- AuZrMgSc (space group P4mm): ML-r²SCAN predicted band gap Eg 0.00 eV
- Ba8GeN2 (space group C2/m), (20-1) surface: ML-r2SCAN+rVV10 work function φ 2.57 eV
- KTaWMoAs6 (space group P-6), (0001) surface: ML-r2SCAN+rVV10 valence band maximum below the vacuum level 2.64 eV
- SnF4 (001) grown on Cu (111), fit 2: ML-r2SCAN+rVV10 (remark: this method failed a lab check) work of interfacial separation 0.70 J m-2
- BaCu3Ge2 (space group P6/mmm): ML-r²SCAN r2SCAN plasma frequency 4.97 eV
- P-421m AgYTe2(100) on F-43m AlSb(110): ML-r2SCAN+rVV10 with HSE06 band edges valence band lineup (AgYTe2 measured from AlSb) -0.20 eV
- K2GeP2 (space group Ibam): ML-r2SCAN+rVV10 (remark: without LO-TO splitting) maximum zone-center phonon frequency (no LO-TO splitting) 367 1/cm
- trirutile magnesium ditantalate: ML-HSE (remark: without LO-TO splitting) maximum zone-center phonon frequency (no LO-TO splitting) 900 1/cm
- a-In–Ge–Te–S (6 at.% In, 44 at.% Ge, 38 at.% Te and 12 at.% S): ML-r2SCAN+rVV10 (remark: a learned potential made the glass) formation energy -0.03 eV per atom
- a-AlTaLaSiOx (Al:Ta:La:Si = 54:16:16:14): ML-r²SCAN (remark: a learned potential made the glass) formation energy -3.19 eV per atom
- Al (110)/single-layer ZrS3: ML-r2SCAN+rVV10 unrelaxed work of separation W_sep 1.38 J m-2
- CuIrHf (space group Pnma): ML-r²SCAN predicted band gap Eg 0.00 eV